{"formula": "a-HfSiO4 with a CoIr overlayer", "xc": "ML-r2SCAN meta-GGA", "remark": "a learned potential made the glass; this method failed a lab check", "Φ_m,eff [eV]": 4.95}